Surrogate-model predictions for real and hypothetical materials:

Calculations on MnSnSeO6 (R3) with ML-r2SCAN+U yield a vibrational free energy (1000 K) of -189 meV/atom.
With ML-DFT-r2SCAN, we obtain for Rb2TaF7 (C2/c) a vibrational free energy (1000 K) of -347 meV/atom.
With ML-DFT-r2SCAN, we obtain for monoclinic Mg2Si2AsP3 (#5) a vibrational free energy (1000 K) of -272 meV/atom.
Calculations on rhombohedral ZnB4As4Se (#160) with ML-DFT-r2SCAN yield a vibrational free energy (1000 K) of -217 meV/atom.
Calculations on cubic TiIrSb (#216) with ML-DFT-r2SCAN yield a vibrational free energy (1000 K) of -370 meV/atom.
With ML-DFT-r2SCAN, we obtain for hexagonal Zr3Cu4Si2 (#189) a vibrational free energy (1000 K) of -341 meV/atom.
Calculations on Ho2Te4O11 (C2/c) with ML-DFT-r2SCAN yield a vibrational free energy (1000 K) of -256 meV/atom.
With ML-DFT-r2SCAN, we obtain for orthorhombic ZnNi3O4 (#31) a vibrational free energy (1000 K) of -221 meV/atom.
Calculations on hexagonal Ti2AlN (#194) with ML-DFT-r2SCAN yield a vibrational free energy (1000 K) of -202 meV/atom.
With ML-r2SCAN+U+rVV10, we obtain for monoclinic C4H6CoO6 (#14) a vibrational free energy (1000 K) of 7 meV/atom.
With ML-DFT-r2SCAN, we obtain for cubic Rb2NaAlF6 (#225) a vibrational free energy (1000 K) of -305 meV/atom.
With ML-r2SCAN+rVV10, we obtain for GaS (R-3m) a vibrational free energy (1000 K) of -336 meV/atom.
Calculations on SrNiAs (R3m) with ML-DFT-r2SCAN yield a vibrational free energy (1000 K) of -437 meV/atom.
With ML-DFT-r2SCAN, we obtain for monoclinic Mg2Si2AsSb3 (#5) a vibrational free energy (1000 K) of -382 meV/atom.
Calculations on rhombohedral Sc6O8S (#148) with ML-DFT-r2SCAN yield a vibrational free energy (1000 K) of -196 meV/atom.
Calculations on Zr2TiNi4Bi4 (R-3m) with ML-DFT-r2SCAN yield a vibrational free energy (1000 K) of -418 meV/atom.
With ML-DFT-r2SCAN, we obtain for orthorhombic Cu2Cr3HfSe8 (#53) a vibrational free energy (1000 K) of -401 meV/atom.
With ML-DFT-r2SCAN, we obtain for FrLaS2 (Fddd) a vibrational free energy (1000 K) of -476 meV/atom.
With ML-DFT-r2SCAN, we obtain for hexagonal NbAuGe (#186) a vibrational free energy (1000 K) of -439 meV/atom.
Calculations on Ba6ZrO8 (Fm-3m) with ML-DFT-r2SCAN yield a vibrational free energy (1000 K) of -364 meV/atom.
With ML-DFT-r2SCAN, we obtain for CaAl2Se2S2 (Cccm) a vibrational free energy (1000 K) of -346 meV/atom.
With ML-DFT-r2SCAN, we obtain for orthorhombic CrSn (#65) a vibrational free energy (1000 K) of -435 meV/atom.
With ML-DFT-r2SCAN, we obtain for orthorhombic Ho3ScO6 (#36) a vibrational free energy (1000 K) of -242 meV/atom.